Approximate values from a learned model for possibly hypothetical materials

With ML-DFT (r2SCAN), we obtain for Ca3SeS2 in Immm (for T = 300 K) a lattice contribution to thermal conductivity in the isotopically pure limit of 11.4 W/(m·K).
Calculations on bilayer Cr2Te3 with ML-r²SCAN+rVV10 (remark: this method failed a lab check) yield an interlayer separation energy of 0.368 J m-2.
With ML-r²SCAN+rVV10, we obtain for Bi4Mg5Ca in P-3m1 (remark: without LO-TO splitting) a highest phonon wavenumber at q = 0 (without LO–TO splitting) of 245 1/cm.
With an ML model of a dielectric-dependent hybrid + spin-orbit coupling, we obtain for a PbSnO3/BaxPb1−xZrO3 (x = 0.5) heterostructure, coherently strained to (001)-oriented PbSnO3 (remark: this method failed a lab check) a valence band discontinuity ΔEv (positive if higher in PbSnO3) of -0.03 eV.
Calculations on UScBiO6 in P-31c with ML-hybrid DFT (HSE06) yield a high-frequency dielectric constant of 5.02.
With ML-HSE06 + spin-orbit coupling, we obtain for In0.3125Ga0.6875As0.4375P0.5625/In0.25Ga0.75P on GaAs(001) (remark: this method failed a lab check) a valence band discontinuity ΔEv (positive if higher in In0.3125Ga0.6875As0.4375P0.5625) of 0.17 eV.
With ML-hybrid DFT (HSE06), we obtain for TiPdMgAl in F-43m an estimated band gap of 0.00 eV.
With an ML model of a dielectric-dependent hybrid + spin-orbit coupling, we obtain for a β-AlInxGa1−xO3 (x = 0.25)/β-Al1.5In0.25Ga0.25O3 heterostructure, coherently strained to (010)-oriented β-Al1.5In0.5O3 (remark: this method failed a lab check) a valence band discontinuity ΔEv (positive if higher in β-AlIn0.25Ga0.75O3) of 0.13 eV.
Calculations on amorphous SiYAlOx (Si:Y:Al = 56:23:21) with ML-DFT (r2SCAN) (remark: a learned potential made the glass) yield an E_form of -3.16 eV/atom.
Calculations on MoZr2C3 in P63/mmc with ML-r²SCAN, quasi-harmonic to first order yield a direction-averaged linear expansion coefficient αL(300 K) computed with the r2SCAN functional of 5.3 ppm/°C.
Calculations on Mg3Hf9Sb4S20 in P-3m1 with ML-PBEsol + spin-orbit coupling yield a resistivity ρ at 300 K of 83 μΩ·cm.
Calculations on the (103) face of Tl2BeTe4 in I-4 with ML-DFT (r2SCAN) yield a surface formation energy of 0.28 J m-2.
Calculations on Bi2MgSnO6 in Imm2 with ML-r²SCAN+rVV10 yield a shear modulus G of 53 GPa.
Calculations on amorphous Si59La41 oxide with ML-DFT (r2SCAN) (remark: a learned potential made the glass) yield an estimated Eg (with band tails) of 4.56 eV.
Calculations on the (0001) face of Bi2Sn2Ba in R-3m with ML-DFT (r2SCAN) yield a surface formation energy of 0.23 J m-2.
With ML-r²SCAN+rVV10, we obtain for HgCuInLa3 in P1 an estimated band gap of 0.00 eV.
With ML-DFT (r2SCAN), we obtain for BSbSe3 in Pnma an electronic contribution to the dielectric constant from r2SCAN of 8.6.
Calculations on Sr5GeP2 in C2 with ML-DFT (r2SCAN) yield a formation energy from the elements of -0.99 eV/atom.
Calculations on SnGa3Ni4Sr2 in P-4m2 with ML-DFT (r2SCAN) yield a plasma energy ħω_p of 4.22 eV.
With ML-HSE06 + spin-orbit coupling, we obtain for a Ge/InxGa1−xP (x = 0.9375) heterostructure, coherently strained to (110)-oriented GaAs (remark: this method failed a lab check) a valence band discontinuity ΔEv (positive if higher in Ge) of 0.78 eV.
With ML-r²SCAN+rVV10, we obtain for amorphous Si55Fe36Ca9 oxide (remark: a learned potential made the glass) an elastic modulus of 66 GPa.
Calculations on the Sn–Ca exchange defect in SnCa in Cmcm (charge: 0) with ML-DFT (r2SCAN) yield an E_f (close antisite pair) of 3.65 eV.
With ML-DFT (r2SCAN), we obtain for the (201) face of Zr2CrN3 in C2/m a work function of 3.03 eV.
With ML-HSE06 + spin-orbit coupling, we obtain for InAs0.375P0.625/InAs on Hg0.0625Cd0.9375Se(110) (remark: this method failed a lab check) a valence band discontinuity ΔEv (positive if higher in InAs0.375P0.625) of -0.17 eV.